Neural-network predictions (not first-principles results)

[ML-DFT (r2SCAN)] GaAs (110)–Ti2N interface: interfacial energy = 1.04 J/m²
[ML-HSE06 + SOC] In0.0625Al0.625Ga0.3125As0.9375P0.0625/In0.75Al0.125Ga0.125As0.0625P0.9375 on GaSb(001) (remark: this method failed a lab check): Ev(In0.0625Al0.625Ga0.3125As0.9375P0.0625) - Ev(In0.75Al0.125Ga0.125As0.0625P0.9375) = 0.19 eV
[ML-DFT (r2SCAN)] F-terminated diamond (110)–Sr interface: interfacial energy = -5.98 J/m²
[ML-DFT (r2SCAN)] film of Sc3Ti on a-ZrO2 (remark: a learned potential made the glass): unrelaxed work of adhesion = 5.01 J/m²